Machine-learning estimates, not calculations

{"formula": "MoS2", "case": "O interstitial carrying total charge 0, bulk 2H", "xc": "ML-predicted HSE06", "activation energy for migration [eV]": 1.5}
{"formula": "diamond-cubic Ge", "sg": "Fd-3m", "case": "interstitial Be next to interstitial C", "xc": "estimated HSE06", "remark": "shallow levels aren't counted", "transition level above valence band (+1/0) [eV]": 0.23}
{"formula": "wurtzite AlN", "sg": "P63mc", "case": "Sn substituting for Al and the Ni_i defect side by side", "xc": "ML-HSE06", "remark": "shallow levels aren't counted", "charge transition level (+1/-1) below the conduction band minimum [eV]": 1.31}
{"formula": "rutile SnO2", "case": "substitutional I on the O sublattice diffusing with a O vacancy [+3]", "xc": "ML-estimated r2SCAN", "migration barrier [eV]": 2.44}
{"formula": "SiC", "case": "Sn_Si with a neighbouring V_Si with charge 0, 3C", "xc": "ML-r2SCAN", "activation energy for migration [eV]": 5.72}
{"formula": "bulk 2H-WSe2", "case": "one Lu atom in place of a host W atom directly beside a single C interstitial", "xc": "estimated HSE06", "remark": "shallow levels aren't counted", "E(+1/0) − E_VBM [eV]": 0.35}
{"formula": "zinc-blende SiGe", "case": "S at a site normally held by Ge in the first coordination shell of Cu at an interstitial site, an ordered alloy", "xc": "ML-predicted HSE06", "remark": "shallow levels aren't counted", "ε(0/-1) above the valence band maximum [eV]": 1.08}
{"formula": "garnet Y3Al5O12", "case": "Ru_i, q = +2", "xc": "ML-estimated HSE06", "energy barrier for diffusion (excluding formation) [eV]": 1.44}
{"formula": "monoclinic HfO2", "case": "N(i) carrying total charge +3", "xc": "surrogate r2SCAN", "migration barrier [eV]": 1.84}
{"formula": "bixbyite In2O3", "case": "1NN complex of an interstitial Mn atom with one Y atom in place of a host In atom", "xc": "surrogate HSE06", "remark": "shallow levels aren't counted", "ε(+2/+1) − E_V [eV]": 1.98}
{"formula": "α-Al2O3", "case": "iron at an aluminum site paired with a nitrogen atom at an interstitial site", "xc": "estimated HSE06", "remark": "shallow levels aren't counted", "energy of the -1/-2 transition above the valence band top [eV]": 5.02}
{"formula": "diamond cubic Si", "case": "Ti replacing a Si atom beside an In_Si substitution", "xc": "estimated HSE06", "remark": "shallow levels aren't counted", "ε(+1/0) referenced to the valence band edge [eV]": 0.1}